Estimates, from a fitted model

For each compound: ML-estimated forbidden gap [eV]; ML-estimated highest optical mode frequency [cm-1]; ML-estimated Young's modulus [GPa]; ML-estimated thermal conductivity [W/(m K)]; ML-estimated compression modulus [GPa]
tin praseodymium indium selenide Sn₂PrInSe₅: 1.02, 200, 54, 0.52, 44.6
indium gallium mercury selenide In₁.₄₂Ga₀.₅₈HgSe₄: 1.61, 250, 45.5, 1.0, 35.6
FeSbS₄: 1.08, 430, 65, 3.2, 41.0
copper aluminum gallium telluride CuAl₀.₇₇Ga₀.₂₃Te₂: 1.75, 320, 62, 3.7, 53
neodymium aluminum indium oxide NdAl₀.₂In₀.₈O₃: 4.36, 680, 177, 2.8, 165
lead strontium titanium oxide Pb₀.₀₈Sr₀.₉₂TiO₃: 3.17, 640, 253, 6.4, 167
cesium dibromoiodide: 2.47, 190, 12.5, 0.41, 8.8
silver scandium indium sulfide Ag₂ScInS₄ (I-4, #82): 2.17, 360, 39.6, 0.72, 55
Li1.8Cu0.2SrGeS4: 2.93, 470, 63, 1.5, 46.0
sodium indium copper selenide NaIn₂CuSe₄: 1.31, 230, 35.5, 1.7, 38.9
titanium iron oxide Ti₀.₆₅Fe₀.₃₅O₂ (P4₂/mnm, #136): 1.59, 770, 232, 4.4, 194
potassium iron manganese sulfide K₂FeMn₂S₄: 1.52, 380, 39.0, 2.1, 31.7
gallium silver lithium selenide GaAg₀.₉₅Li₀.₀₅Se₂: 1.81, 290, 47.2, 0.8, 52
lutetium holmium vanadium oxide Lu₀.₂₆Ho₀.₇₄VO₄ (I4₁/amd, #141): 3.69, 900, 141, 6.8, 137
ytterbium barium vanadium oxide YbBa₂VO₆: 3.46, 800, 142, 2.8, 110
manganese nickel oxide Mn₀.₀₅Ni₀.₉₅O: 3.67, 460, 226, 18, 191
GaAs₀.₉₈Bi₀.₀₂: 1.22, 270, 109, 20, 73
Ag₂GeRh₂Se₆: 0.72, 280, 60, 0.56, 65
Mg9Ge3W2N14: 3.32, 910, 181, 6.9, 133
Ga₂.₈₅In₀.₁₅S₂Sn₂ (R-3m, #166): 0.90, 320, 63, 4.3, 51
Li₄.₂Ag₁.₈AsS₅I: 2.27, 490, 35.8, 0.63, 31.0
K₀.₄Ba₁.₆CeC₃O₉F: 3.93, 1600, 83, 1.8, 67
MnSr₂TeO₆: 2.88, 730, 148, 2.8, 137
Mg₃Sb₀.₇Bi₁.₃: 0.17, 240, 37.0, 1.2, 40.1